RuGe(100)/Ru5Si3(110) junction by ML-r2SCAN+rVV10 (remark: this method failed a lab check) => ideal work of separation (W_sep) 4.21 J/m²
RbCl(110)/SnTe(100) junction by ML-r2SCAN+rVV10 (remark: this method failed a lab check) => ideal work of separation (W_sep) 0.30 J/m²
ScPdSb(110)/monoclinic Ga2O3(100) junction by ML-r2SCAN+rVV10 (remark: this method failed a lab check) => ideal work of separation (W_sep) 0.93 J/m²
CsAu(110)/V2MoO8(010) junction by ML-r2SCAN+rVV10 (remark: this method failed a lab check) => ideal work of separation (W_sep) 1.04 J/m²
BaSe(100)/cubic ZrO2(111) junction by ML-r2SCAN+rVV10 (remark: this method failed a lab check) => ideal work of separation (W_sep) 0.54 J/m²
NdSF(001)/AgGaS2(101) junction by ML-r2SCAN+rVV10 (remark: this method failed a lab check) => ideal work of separation (W_sep) 0.52 J/m²
Cu2GeSe3(010)/SnO2(100) junction, fit 3 by ML-r2SCAN+rVV10 (remark: this method failed a lab check) => ideal work of separation (W_sep) 0.76 J/m²
BaAg2(112)/cubic CdS(110) junction by ML-r2SCAN+rVV10 (remark: this method failed a lab check) => ideal work of separation (W_sep) 1.25 J/m²
WC(10-10)/Bi2O2Se(101) junction by ML-r2SCAN+rVV10 (remark: this method failed a lab check) => ideal work of separation (W_sep) 0.70 J/m²
Au(111)/ErAs(100) junction by ML-r2SCAN+rVV10 (remark: this method failed a lab check) => ideal work of separation (W_sep) 1.56 J/m²
AgAlSe2(101)/monoclinic Ga2O3(100) junction by ML-r2SCAN+rVV10 (remark: this method failed a lab check) => ideal work of separation (W_sep) 0.62 J/m²
La2SiO5(010)/MoP2(111) junction by ML-r2SCAN+rVV10 (remark: this method failed a lab check) => ideal work of separation (W_sep) 0.94 J/m²
FePd(001)/Hf3Si2(100) junction by ML-r2SCAN+rVV10 (remark: this method failed a lab check) => ideal work of separation (W_sep) 4.15 J/m²
Pnma NiSi(111) on P4/nmm InBi(001) by ML-r2SCAN+rVV10 (remark: this method failed a lab check) => ideal work of separation (W_sep) 1.45 J/m²
ZrSiO4(110)/Ta2AlC(0001) junction by ML-r2SCAN+rVV10 (remark: this method failed a lab check) => ideal work of separation (W_sep) 2.43 J/m²
Fm-3m HoAs(100) on R-3 ZnGeO3(0001) by ML-r2SCAN+rVV10 (remark: this method failed a lab check) => ideal work of separation (W_sep) 1.11 J/m²